Machine-learning estimates, not calculations

At the ML-predicted r2SCAN+rVV10 level, Rh(001) on Mo-ended Mo3Si(110) (A15 structure) (remark: this method has passed no lab check, and failed one on pairs that react) shows a work of separation of 5.58 J m-2.
At the ML-predicted r2SCAN+rVV10 level, C15 YRh2(111) deposited on cubic Ca3SnO(110) (remark: this method failed a lab check: work of separation) shows a work of separation of 2.42 J m-2.